# A fitted model's guesses for possibly hypothetical materials

When glassy Ge$_{0.21}$Te$_{0.26}$Se$_{0.14}$O$_{0.39}$ is calculated with ML-DFT (r2SCAN) (remark: a learned potential made the glass), the static dielectric constant is 12.6. When the (11-20) surface of LiTi2Mn2N4 (P31m) is calculated with ML-DFT (r2SCAN), the work function is 3.45 eV. When the (11-20) surface of Sc3Zn2In (P-3m1) is calculated with ML-RPBE, the adsorption energy of OH by RPBE is -2.18 eV. We ran ML-DFT (r2SCAN) on Ni$_2$P in contact with GaP(001) and found that its interface energy is 0.98 J/m². When Y$_5$Co$_3$ (I4/mcm) is calculated with ML-DFT (r2SCAN), the predicted band gap is 0.00 eV. We ran ML-DFT (r2SCAN) on Ti3Hf on amorphous Al2O3 with 4.5 O/nm² between them (remark: a learned potential made the glass; this method failed a lab check) and found that its effective work function is 3.66 eV. When a solid solution of gallium in aluminum at a temperature of 750 K is calculated with ML-DFT (r2SCAN), the free energy of segregation to grain boundaries is -0.24 eV. We ran ML-HSE06+D3 on Dy$_2$H$_4$S (R-3m) and found that its electronic permittivity is 6.49. When P4/nmm NdOCl(001) on Pcca BiGaO3(001) is calculated with ML-r²SCAN+rVV10 with HSE06 band edges (remark: 4f levels left out), the valence offset (film less substrate) is -0.55 eV. We ran ML-DFT (r2SCAN) on the (12-2) surface of La2Co9Cu2O15 (P-1) (from the bulk band edges) and found that its ionization energy is 4.58 eV. We ran ML-HSE06, on the structure from r²SCAN+rVV10 on Li$_3$Ti$_4$PdAu$_3$Al$_3$Sn (R3m) and found that its electronic permittivity in HSE06 is 19.4. We ran ML-DFT (r2SCAN) on YCu3O6 (C2/c) and found that its mean linear thermal expansion at 300 K is 7.4 ppm/K. We ran ML-DFT (r2SCAN) on ThCr2Si2-type YIr$_2$Si$_2$(101) surface and found that its work function is 3.76 eV. We ran ML-r²SCAN+rVV10 on Y2VO2 (Ibam) and found that its energy of formation is -2.56 eV/atom. When a trigonal Ti$_2$O(01-11)/bcc W(110) junction is calculated with ML-r²SCAN+rVV10 (remark: this method failed a lab check), the work of separation is 4.17 J/m². When La2Pd4FAl (P-3m1) is calculated with ML-DFT (r2SCAN), the shear modulus is 31.2 GPa. When migration of the Hg interstitial in Hf$_2$Hg$_2$B$_3$ (F-43m) (path: the easiest) is calculated with ML-r²SCAN on a learned potential's paths, the migration barrier is 0.22 eV. We ran ML-r²SCAN, quasi-harmonic to first order on La$_3$SbC (Pm-3m) and found that its mean linear thermal expansion at 300 K by r2SCAN is 9.4 10⁻⁶/K. We ran ML-r²SCAN, quasi-harmonic to first order on Rb$_4$Lu$_2$AgF$_{11}$ (I4) and found that its mean linear thermal expansion at 300 K by r2SCAN is 23.8 10⁻⁶/K. We ran ML-DFT (r2SCAN) on a neutral Ni vacancy defect in Ti$_3$ONi$_3$ (I-43m) (Ni-rich conditions) and found that its defect formation energy is 1.40 eV. When ThPtSi(100) surface (I4$_1$md) is calculated with ML-DFT (r2SCAN), the adsorption energy of F by r2SCAN is -2.58 eV. When amorphous Hf82Ta12Y6 oxide is calculated with ML-r²SCAN+rVV10 (remark: a learned potential made the glass), the density is 9.12 g/cm³. We ran ML-r²SCAN+rVV10 on RbMnI(010) surface (Cmcm) and found that its ionization energy is 3.13 eV. We ran ML-r²SCAN+D4 on AlZr$_2$Te$_2$ (I4/mmm) and found that its predicted band gap is 0.00 eV. We ran an ML model of a dielectric-dependent hybrid + spin-orbit coupling on the Pb$_{0.5}$Ba$_{0.5}$HfO$_3$/BaSnO$_3$ heterojunction on BaZr$_{0.75}$Sn$_{0.25}$O$_3$(001) (remark: this method failed a lab check) and found that its hole barrier from the first layer into the second is 0.76 eV. We ran ML-r²SCAN with hybrid band edges on ML WS$_2$ covered by Sc$_{0.7}$Zr$_{0.3}$O$_{1.65}$ (remark: a learned potential made the glass; this method failed a lab check) and found that its electron barrier is 2.10 eV. When glassy Si$_{0.1}$Te$_{0.86}$Se$_{0.04}$ is calculated with ML-r²SCAN+rVV10 (remark: a learned potential made the glass), the density is 5.31 g/cm³. When Al$_2$O$_3$ with a crystalline Mo$_3$Mg metal gate is calculated with ML-DFT (r2SCAN) (remark: a learned potential made the glass; this method failed a lab check), the effective work function is 4.01 eV. When the hexagonal C(0001)/TiO$_2$(100) [P4$_2$/mnm] interface is calculated with ML-r²SCAN+rVV10 with HSE06 band edges (remark: this method failed a lab check), the electron barrier is 0.46 eV. When Cd2GeAs4 (Pnma) is calculated with ML-r²SCAN+rVV10, the mean electron mass is 0.208 m_e. When the β-AlGaO$_3$/β-Al$_{0.75}$In$_{0.5}$Ga$_{0.75}$O$_3$ heterojunction on β-Ga$_2$O$_3$(−201) is calculated with an ML model of a dielectric-dependent hybrid + spin-orbit coupling (remark: this method failed a lab check), the hole barrier from the first layer into the second is -0.48 eV. We ran ML-r²SCAN+rVV10 with HSE06 band edges on Nd incorporated on the Mo sublattice in MoTe$_2$ (P-6m2) (remark: further charges may be stable; 4f levels left out) and found that its transition level above valence band (+1/0) is 0.16 eV.